crystalline CrScN2 in contact with Al2O3, interfacial oxygen 2 nm⁻² was studied in ML-r2SCAN meta-GGA (remark: a learned potential made the glass; this method failed a lab check), where its effective workfunction Φ_eff equals 4.65 eV.
monolayer WSSe (S side down) contacted by AuIn2 (111) was studied in ML-r2SCAN+rVV10, where its unrelaxed work of separation W_sep equals 0.42 J/m2.
Within ML-PBEsol+U, Ca(AsF6)2 (space group I-42d, tetragonal) is found to have a high-frequency dielectric constant of 1.91.
K2PuSe3 (space group C2/m, monoclinic) was studied in ML-r2SCAN+rVV10, where its valence-band hole effective mass equals 3.3 m0.
Within ML-r2SCAN with HSE06 band edges, a barium interstitial in Ba2O(SO4) (space group Ibam, orthorhombic) (remark: further charges may be stable) is found to have a (+1/0) defect level above the top of the valence band of 3.92 eV.
CaSc2O4 (space group Pmmn, orthorhombic) was studied in ML-HSE06 hybrid DFT, where its estimated VBM–CBM gap equals 5.15 eV.
A radium-site vacancy in RaMg2(AsO4)2 (space group R-3, rhombohedral) was studied in ML-r2SCAN with HSE06 band edges (remark: further charges may be stable), where its (0/−1) defect level above the top of the valence band equals 1.16 eV.
a Mn3Zn(001) slab (space group Immm, orthorhombic) was studied in ML-RPBE, where its ΔE_N (RPBE) equals -1.41 eV.
Within ML-r2SCAN meta-GGA, Ta2B on SiGe(110) is found to have an energy per unit interface area of 1.20 J/m2.
Within ML-r2SCAN with hybrid band edges, the Si0.9Ba0.1O1.9/4H-SiC insulator-semiconductor interface (remark: a learned potential made the glass; this method failed a lab check) is found to have a CBO (insulator − the semiconductor) of 2.67 eV.
a Na3LiNb4O12(0001) slab (space group R-3, rhombohedral) was studied in ML-r2SCAN meta-GGA, where its surface energy equals 0.45 J/m2.
Within ML-r2SCAN+rVV10, CaYAgSe3 (space group Cmcm, orthorhombic) is found to have a bulk modulus K of 53 GPa.